Surrogate-model predictions

According to estimated r2SCAN+rVV10, a V(110) (Im-3m)/SiO2(001) (I-42d) stack (remark: this method failed a lab check: work of separation) has a separation work of 3.06 J m-2. At the estimated r2SCAN+rVV10 level, a MnPd(001) (P4/mmm)/Cu(111) (Fm-3m) stack shows a separation work of 3.04 J m-2.